According to ML-r2SCAN+rVV10 with HSE06 band edges, a film of InGaN2(010) [wurtzite (10-10)] on Y2O3(110) has a band offset VBM(film) − VBM(substrate) of 1.7 eV.

According to ML-r2SCAN+rVV10, CaZnIn4Bi6 (P2221) has an estimated energy band gap of 0.0 eV.

At the ML-r²SCAN level, La2NiP10 (Pbam) shows an E_f of -0.7 eV atom⁻¹.

At the ML-r2SCAN+rVV10 level, a-Si43Se34As23 (remark: a learned potential made the glass) shows a Young's modulus (Y) of 34 GPa.

At the ML-r²SCAN level, Mg10Sc6V3Pd39Rh2 (P4/mmm) shows a Drude plasma energy ħΩ_p of 2.7 eV.

According to ML-r²SCAN, Cu4PbS4 (P63mc) has an estimated energy band gap of 0.0 eV.

According to an ML model of a dielectric-dependent hybrid with spin–orbit coupling, PbZrO3/AgTa0.25Sb0.75O3 on PrScO3(001) (remark: this method failed a lab check) has a band offset CBM(second layer) − CBM(first layer) of -1.8 eV.

According to ML-r²SCAN, the (112) facet of Co2Ir3 (I-4m2) has an E_vac − EF of 5.2 eV.

At the ML-r²SCAN level, Zr3PdHf7 (Pnma) shows an estimated energy band gap of 0.0 eV.

According to ML-HSE06, O on Sr's site in SrTiO3 (P63/mmc) (remark: further charges may be stable) has a transition level ε(0/+) measured from the VBM of 0.9 eV.

At the ML-r²SCAN level, the (11-20) facet of Sc2In2Ga4CuRu3 (R3m) shows an E_vac − EF of 4.3 eV.

At the ML-r2SCAN+rVV10 level, Sr3Gd2O6 (Cmc21) shows an estimated energy band gap of 3.6 eV.

According to ML-HSE06, the (100) surface of BaHo2S4 (Pnma) (from the bulk band edges) (remark: 4f levels left out) has a VBM depth below vacuum of 4.8 eV.

According to ML-r2SCAN+rVV10, monolayer BiOCl on Cr(110) has a work of separation without relaxation of 1.5 J m-2.

At the ML-r2SCAN+U+rVV10 level, Ni4Ta7VO24 (P1) shows an E_f of -2.7 eV atom⁻¹.

According to ML-r²SCAN, SrCoAs2 (P4/nmm) has a shear modulus μ of 38 GPa.